# A fitted model's guesses for known or invented materials (not calculations)

When hexagonal Pt2O (P63/mmc, No. 194) is calculated with ML-r2SCAN, the dip reflectivity R_dip is 47.3 %.

When orthorhombic RhLi2P (Amm2, No. 38) is calculated with ML-r2SCAN, the dip reflectivity R_dip is 42.7 %.